Approximate values from a learned model for materials that may not exist.

When a-Y0.7La0.3O1.09P0.27 on Si is calculated with ML-r2SCAN with hybrid band edges (remark: a learned potential made the glass; this method failed a lab check), the conduction band offset (CBO, Y0.7La0.3O1.09P0.27 relative to Si) is 1.40 eV.

We ran ML-r2SCAN with hybrid band edges on a-Zr0.8Ta0.2O2.1 on 4H-SiC (remark: a learned potential made the glass; this method failed a lab check) and found that its conduction band offset (CBO, Zr0.8Ta0.2O2.1 relative to 4H-SiC) is 0.30 eV.

When a-Y2Zr2O7 on 1L MoS2 is calculated with ML-r2SCAN with hybrid band edges (remark: a learned potential made the glass; this method failed a lab check), the conduction band offset (CBO, Y2Zr2O7 relative to MoS2) is 2.91 eV.

When amorphous Al0.6B0.4O1.5 on Ge7Sn is calculated with ML-r2SCAN with hybrid band edges (remark: a learned potential made the glass; this method failed a lab check), the conduction band offset (CBO, Al0.6B0.4O1.5 relative to Ge7Sn) is 3.94 eV.

When a-MgHfO3 on 4H-SiC is calculated with ML-r2SCAN with hybrid band edges (remark: a learned potential made the glass; this method failed a lab check), the conduction band offset (CBO, MgHfO3 relative to 4H-SiC) is 0.69 eV.

We ran ML-r2SCAN with hybrid band edges on amorphous Zr0.8Sc0.2O1.9 on InAlAs2 (remark: a learned potential made the glass; this method failed a lab check) and found that its conduction band offset (CBO, Zr0.8Sc0.2O1.9 relative to InAlAs2) is 1.41 eV.

We ran ML-r2SCAN with hybrid band edges on a-Dy0.6Zr0.4O1.46N0.16 on Ga2AsP (remark: a learned potential made the glass; this method failed a lab check; 4f levels left out) and found that its conduction band offset (CBO, Dy0.6Zr0.4O1.46N0.16 relative to Ga2AsP) is 1.30 eV.

When a-Si0.7Nb0.3O1.84N0.2 on 4H-SiC is calculated with ML-r2SCAN with hybrid band edges (remark: a learned potential made the glass; this method failed a lab check), the conduction band offset (CBO, Si0.7Nb0.3O1.84N0.2 relative to 4H-SiC) is 0.87 eV.

When a-Y2O3 on In2AsP is calculated with ML-r2SCAN with hybrid band edges (remark: a learned potential made the glass; this method failed a lab check), the conduction band offset (CBO, Y2O3 relative to In2AsP) is 2.64 eV.

When a-Ca0.6Si0.4O1.4 on GaN is calculated with ML-r2SCAN with hybrid band edges (remark: a learned potential made the glass; this method failed a lab check), the conduction band offset (CBO, Ca0.6Si0.4O1.4 relative to GaN) is 2.45 eV.

When amorphous Ta0.9Hf0.1O2.45 on InAs is calculated with ML-r2SCAN with hybrid band edges (remark: a learned potential made the glass; this method failed a lab check), the conduction band offset (CBO, Ta0.9Hf0.1O2.45 relative to InAs) is 2.64 eV.

When a-Ta0.9Hf0.1O2.45 on 1L MoTe2 is calculated with ML-r2SCAN with hybrid band edges (remark: a learned potential made the glass; this method failed a lab check), the conduction band offset (CBO, Ta0.9Hf0.1O2.45 relative to MoTe2) is 0.53 eV.

When a-Hf0.9Ti0.1O2 on 1L MoSe2 is calculated with ML-r2SCAN with hybrid band edges (remark: a learned potential made the glass; this method failed a lab check), the conduction band offset (CBO, Hf0.9Ti0.1O2 relative to MoSe2) is 1.52 eV.

When a-Tm0.6P0.4O1.16N0.5 on GaN is calculated with ML-r2SCAN with hybrid band edges (remark: a learned potential made the glass; this method failed a lab check; 4f levels left out), the conduction band offset (CBO, Tm0.6P0.4O1.16N0.5 relative to GaN) is 2.50 eV.

When amorphous Sr0.7Sn0.3O1.3 on GaN is calculated with ML-r2SCAN with hybrid band edges (remark: a learned potential made the glass; this method failed a lab check), the conduction band offset (CBO, Sr0.7Sn0.3O1.3 relative to GaN) is 0.46 eV.

When amorphous B0.8Al0.2O1.5 on GaAs is calculated with ML-r2SCAN with hybrid band edges (remark: a learned potential made the glass; this method failed a lab check), the conduction band offset (CBO, B0.8Al0.2O1.5 relative to GaAs) is 4.07 eV.

When a-Ge0.7Al0.3O1.85 on 4H-SiC is calculated with ML-r2SCAN with hybrid band edges (remark: a learned potential made the glass; this method failed a lab check), the conduction band offset (CBO, Ge0.7Al0.3O1.85 relative to 4H-SiC) is 0.17 eV.

We ran ML-r2SCAN with hybrid band edges on a-Hf0.9Nd0.1O1.95 on Si (remark: a learned potential made the glass; this method failed a lab check; 4f levels left out) and found that its conduction band offset (CBO, Hf0.9Nd0.1O1.95 relative to Si) is 1.58 eV.

When amorphous Lu0.8Ti0.2O1.6 on monolayer MoSe2 is calculated with ML-r2SCAN with hybrid band edges (remark: a learned potential made the glass; this method failed a lab check), the conduction band offset (CBO, Lu0.8Ti0.2O1.6 relative to MoSe2) is 2.46 eV.

We ran ML-r2SCAN with hybrid band edges on a-Ti0.6Ca0.4O1.16N0.29 on 4H-SiC (remark: a learned potential made the glass; this method failed a lab check) and found that its conduction band offset (CBO, Ti0.6Ca0.4O1.16N0.29 relative to 4H-SiC) is -0.43 eV.

We ran ML-r2SCAN with hybrid band edges on amorphous La0.6P0.4O1.9 on monolayer MoS2 (remark: a learned potential made the glass; this method failed a lab check) and found that its conduction band offset (CBO, La0.6P0.4O1.9 relative to MoS2) is 3.76 eV.

We ran ML-r2SCAN with hybrid band edges on a-Ga0.8Zr0.2O1.6 on 1L MoTe2 (remark: a learned potential made the glass; this method failed a lab check) and found that its conduction band offset (CBO, Ga0.8Zr0.2O1.6 relative to MoTe2) is 0.16 eV.

When a-Zr0.8Dy0.2O1.9 on 4H-SiC is calculated with ML-r2SCAN with hybrid band edges (remark: a learned potential made the glass; this method failed a lab check; 4f levels left out), the conduction band offset (CBO, Zr0.8Dy0.2O1.9 relative to 4H-SiC) is 0.29 eV.

We ran ML-r2SCAN with hybrid band edges, after melting in r2SCAN on a-Al0.6Ti0.4O1.7 on SiGe (remark: this method failed a lab check) and found that its conduction band offset (CBO, Al0.6Ti0.4O1.7 relative to SiGe) is 1.04 eV.